{"compound": "Ca2InPN4", "space_group": "No. 82", "system": "V_Ca defect", "method": "ML-r²SCAN with HSE06 band edges", "remark": "further charges may be stable", "donor level (0/1+) above Ev [eV]": 0.49}
{"compound": "TiAs2O7", "space_group": "No. 15", "method": "ML-r²SCAN", "electron band mass [m₀]": 1.70}
{"compound": "Sr6RuSb2", "space_group": "No. 140", "method": "ML-r²SCAN+rVV10", "estimated energy gap [eV]": 0.00}
{"compound": "InGaN (18.75% In)–Mg0.0625Cd0.25Zn0.6875O heterointerface on a (10−10) GaN substrate", "method": "ML-HSE06 + SOC", "remark": "this method failed a lab check", "conduction band lineup (Mg0.0625Cd0.25Zn0.6875O measured from In0.1875Ga0.8125N) [eV]": -0.30}
{"compound": "Ba3Ti2O7(001) surface", "space_group": "No. 139", "system": "from the bulk band edges", "method": "ML-r²SCAN", "ionization energy [eV]": 3.24}
{"compound": "P63/mmc La(0001) on Fd-3m La2Zr2O7(110)", "method": "ML-r²SCAN+rVV10", "remark": "this method failed a lab check", "work of separation [J m⁻²]": 1.07}
{"compound": "Ca3P4", "space_group": "No. 43", "system": "V_P^{0} defect, P-rich", "method": "ML-r²SCAN+rVV10", "formation energy E_f [eV]": 1.70}
{"compound": "K2HfO3", "space_group": "No. 150", "method": "ML-r²SCAN+rVV10", "remark": "without LO-TO splitting", "highest optical phonon frequency at Γ [cm⁻¹]": 734}